Machine-learning estimates, not calculations

formula; space group; case; method; remark; result
HfO2 (hafnia); Pca2_1, #29; oxygen-site sulfur adjacent to hafnium-site lanthanum; ML-estimated HSE06; shallow levels aren't counted; (+1/−1) CTL above the VBM 2.27 eV
4H-silicon carbide; -; interstitial hydrogen adjacent to silicon-site selenium; ML-predicted HSE06; shallow levels aren't counted; (+1/0) CTL below the CBM 0.6 eV
hexagonal gallium(III) nitride; -; nitrogen monovacancy adjacent to gallium-site phosphorus; ML-predicted HSE06; shallow levels aren't counted; (+2/+1) CTL above the VBM 1.67 eV
h-boron nitride; -; interstitial chlorine adjacent to nitrogen on the boron site; estimated HSE06; shallow levels aren't counted; (+1/0) CTL above the VBM 2.81 eV
α-quartz silicon dioxide; -; oxygen self-interstitial adjacent to interstitial fluorine; surrogate HSE06; -; binding energy (F(i)^{0} + O(i)^{0} ⇌ (F(i)-O(i))^{0}, positive = bound) 1.91 eV
c-silicon; -; silicon self-interstitial adjacent to interstitial iron; ML-estimated HSE06; -; binding energy (neutral defects, positive = bound) 1.55 eV
theta-aluminum oxide; -; oxygen monovacancy adjacent to aluminum-site barium; surrogate HSE06; -; binding energy (neutral defects, positive = bound) 3.97 eV